Machine-learning estimates, not calculations

Task: estimate the ML-estimated HSE06 result for Be on Zn's site next to Sn on Zn's site in wurtzite ZnO (P63mc).
Answer: binding energy for neutral defects (positive if bound) 0.2 eV

Q: What does estimated HSE06 give for a substitutional oxygen impurity adjacent to a substitutional indium impurity (O_Ge–In_Ge) in diamond-cubic germanium (Fd-3m) (remark: shallow levels aren't counted)?
A: The donor ionization energy (1+/0) is 0.33 eV.

Task: estimate the surrogate HSE06 result for a vanadium interstitial defect adjacent to a tungsten substitutional on zirconium in baddeleyite (zirconium oxide).
Answer: binding energy for (W_Zr-vanadium_i) (q = 0) formed from W_Zr (q = 0) + vanadium_i (q = 0) (positive if bound) 0.72 eV

Q: What does ML-estimated HSE06 give for migration of the hydrogen interstitial in rutile germanium oxide (q = -1)?
A: The migration barrier is 0.7 eV.

Q: What does estimated HSE06 give for a lanthanum substitutional on zirconium adjacent to a calcium substitutional on zirconium (La_Zr–Ca_Zr) in HZO (Pc) (ordered alloy phase) (remark: shallow levels aren't counted)?
A: The (1+/0) donor level above the valence band is 0.63 eV.

Task: estimate the ML-estimated r2SCAN result for diffusion of carbon-site gallium via carbon vacancies in rocksalt tantalum monocarbide.
Answer: migration barrier 4.25 eV

Q: What does ML-estimated HSE06 give for migration of the germanium interstitial in rhombohedral lanthanum aluminum oxide (q = +4)?
A: The migration barrier is 1.85 eV.

Q: What does ML-estimated HSE06 give for a rhenium substitutional on tungsten adjacent to a gallium substitutional on tungsten (Re_W–Ga_W) in 2H-tungsten disulphide (P6_3/mmc)?
A: The binding energy for (Ga_W-Re_W) (q = -2) formed from Ga_W (q = -3) + Re_W (q = +1) (positive if bound) is 1.37 eV.

Task: estimate the ML-estimated HSE06 result for C on Si's site next to Li on Si's site in 4H-SiC (P63mc).
Answer: binding energy for (C_Si-Li_Si) (q = 0) formed from C_Si (q = 0) + Li_Si (q = 0) (positive if bound) 0.6 eV

Task: estimate the ML-r2SCAN result for migration of the tungsten interstitial in corundum aluminium oxide (q = +3).
Answer: migration barrier 3.63 eV

Task: estimate the ML-HSE06 result for a tin substitutional on magnesium adjacent to a nitrogen substitutional on oxygen (Sn_Mg–N_O) in magnesia (Fm-3m) (remark: shallow levels aren't counted).
Answer: (2+/1+) double donor level above the valence band 0.72 eV

Q: What does ML-estimated HSE06 give for a magnesium substitutional on indium adjacent to a barium substitutional on indium (Mg_In–Ba_In) in c-indium sesquioxide (remark: shallow levels aren't counted)?
A: The (0/1-) acceptor level below the conduction band is 1.33 eV.